Estimates for ideal, clean interfaces

[ML-estimated r2SCAN+rVV10] NbGe2(10-10) [P6222]/Pt3Ge(101) [I4/mcm] junction: W_sep = 3.09 J m⁻²
[ML-estimated r2SCAN+rVV10] WN(0001) [P-6m2]/PaAs(100) [Fm-3m] junction: W_sep = 4.03 J m⁻²
[ML-estimated r2SCAN+rVV10] TbMg(110) [Pm-3m]/SiGe(110) [F-43m] junction (remark: this method failed a lab check: work of separation): W_sep = 2.59 J m⁻²
[ML-estimated r2SCAN+rVV10] CuInSe2(101) [I-42d]/Ba2NF(01-12) [R-3m] junction: W_sep = 0.55 J m⁻²
[ML-estimated r2SCAN+rVV10] Ce(001)/Sc-terminated ScB2(0001) (aluminium diboride structure) (remark: this method has passed no lab check, and failed one on pairs that react): W_sep = 2.06 J m⁻²
[ML-estimated r2SCAN+rVV10] NiGe(101) [Pnma]/As(0001) [R-3m] junction: W_sep = 1.19 J m⁻²
[ML-estimated r2SCAN+rVV10] CoAl(110)/Ta2Si(112) (CuAl2 structure) (remark: this method has passed no lab check, and failed one on pairs that react): W_sep = 3.78 J m⁻²
[ML-estimated r2SCAN+rVV10] Ta(110)/BaF2(110) (fluorite structure) (remark: this method failed a lab check: a work of adhesion's change between two substrates): W_sep = 0.69 J m⁻²
[ML-estimated r2SCAN+rVV10] YbIn(111) [Pm-3m]/Ta2N(0001) [P-31m] junction: W_sep = 3.03 J m⁻²
[ML-estimated r2SCAN+rVV10] P-3m1 MgCl2(0001) on P63/mmc MnTe(0001): W_sep = 0.11 J m⁻²
[ML-estimated r2SCAN+rVV10] TiW(100) [Fd-3m] [bcc (100)]/FePt(001) [P4/mmm] junction: W_sep = 5.15 J m⁻²
[ML-estimated r2SCAN+rVV10] Nb3B4(101) [Immm]/AuSn(10-11) [P63/mmc] junction: W_sep = 2.85 J m⁻²
[ML-estimated r2SCAN+rVV10] Pm-3m HoTl(110) on Pm-3m NbO(110): W_sep = 2.36 J m⁻²
[ML-estimated r2SCAN+rVV10] Bi4Se3(0001) [R-3m]/Sn(100) [I41/amd] junction: W_sep = 0.5 J m⁻²
[ML-estimated r2SCAN+rVV10] LaPb3(100) [Pm-3m]/Ti5Se4(110) [I4/m] junction: W_sep = 1.04 J m⁻²
[ML-estimated r2SCAN+rVV10] Ti5Si3(10-10) [P63/mcm]/Cu(110) [Fm-3m] junction: W_sep = 3.74 J m⁻²
[ML-estimated r2SCAN+rVV10] ThNi2(10-10) [P6/mmm]/ZrW2(110) [Fd-3m] junction: W_sep = 5.34 J m⁻²
[ML-estimated r2SCAN+rVV10] P63/mmc Zr(10-11) on R-3c InF3(10-14) (remark: this method failed a lab check: work of separation): W_sep = 3.94 J m⁻²
[ML-estimated r2SCAN+rVV10] Ta(110) [Im-3m]/PdTe2(0001) [P-3m1] junction: W_sep = 2.63 J m⁻²
[ML-estimated r2SCAN+rVV10] R-3c Ti2O3(01-12) on I4/mmm In(110): W_sep = 0.79 J m⁻²
[ML-estimated r2SCAN+rVV10] TiGe2(111) [Fddd]/C(0001) [P63/mmc] junction: W_sep = 0.42 J m⁻²
[ML-estimated r2SCAN+rVV10] Fm-3m ThSe(100) on Im-3m W(110): W_sep = 2.57 J m⁻²
[ML-estimated r2SCAN+rVV10] V3Si(110) [Pm-3n]/LaSb(100) [Fm-3m] junction: W_sep = 2.28 J m⁻²
[ML-estimated r2SCAN+rVV10] Pt3Ge2(100) [Pnma]/HfTe2(0001) [P-3m1] junction: W_sep = 1.07 J m⁻²